A fitted model's guesses for materials that may not exist.

## Ba3Al3P5 (space group R-3c, no. 167)
ML-r2SCAN and r2SCAN+rVV10 results
high-frequency dielectric constant ε∞: 7.28

## BaCaHfH2S2O3 (space group C2)
ML-r2SCAN results
r2SCAN electronic dielectric constant: 4.05

## BaTiNb2O8 (space group P-3m1, no. 164)
ML-r2SCAN results
high-frequency dielectric constant ε∞: 3.92

## RbSrIrWO6 (space group F-43m, no. 216)
ML-PBEsol results
high-frequency dielectric constant ε∞: 9.0

## Cs3In2F9 (space group P63/mmc)
ML-HSE06 results
high-frequency dielectric constant ε∞: 2.17

## CaO2 (space group C2)
ML-r2SCAN results
r2SCAN electronic dielectric constant: 3.16

## GdIn3O6 (space group R3, no. 146)
ML-r2SCAN results
high-frequency dielectric constant ε∞: 4.34

## InSnMoO6 (space group P42nm, no. 102)
ML-HSE06 results
high-frequency dielectric constant ε∞: 5.04

## ZnSO3·5H2O (space group P1, no. 1)
ML-HSE06 results
high-frequency dielectric constant ε∞: 2.35

## Ca2LaTaO6 (space group Pc)
ML-r2SCAN results
high-frequency dielectric constant ε∞: 4.10

## CuGaAl2O5 (space group Fmmm)
ML-r2SCANh results
high-frequency dielectric constant ε∞: 3.63

## Ca5O8 (space group C2/m)
ML-HSE06 results
high-frequency dielectric constant ε∞: 3.12

## BiZnF5 (space group C2/c, no. 15)
ML-r2SCAN+U and HSE06 results
high-frequency dielectric constant ε∞: 2.54

## VGaFe2F5 (space group Ibam, no. 72)
ML-HSE06 results
high-frequency dielectric constant ε∞: 3.36

## Cu7CoW8O32 (space group P1, no. 1)
ML-r2SCAN results
high-frequency dielectric constant ε∞: 5.75

## Ta6Si2O11 (space group P-3m1, no. 164)
ML-HSE06 results
high-frequency dielectric constant ε∞: 7.15

## LiNd2(CN2)2F3 (space group C2/c, no. 15)
ML-HSE06 results
high-frequency dielectric constant ε∞: 3.45

## Cs3GaAs2 (space group P21/c, no. 14)
ML-HSE06 results
high-frequency dielectric constant ε∞: 5.35

## Li2CuVSe2S2 (space group P1, no. 1)
ML-HSE06 results
high-frequency dielectric constant ε∞: 4.92

## YAlWO6 (space group P42nm, no. 102)
ML-HSE06 results
high-frequency dielectric constant ε∞: 4.29

## ordered In0.5Ga0.5F3 (space group R-3, no. 148)
ML-r2SCAN+U and HSE06 results
high-frequency dielectric constant ε∞: 2.18

## Ca3La2BeO7 (space group P4/mmm, no. 123)
ML-HSE06 results
high-frequency dielectric constant ε∞: 3.78

## AlC2P (space group P-4m2)
ML-r2SCAN results
r2SCAN electronic dielectric constant: 6.81

## Cs3Sc(OH)6 (space group R-3c)
ML-HSE06 results
high-frequency dielectric constant ε∞: 2.63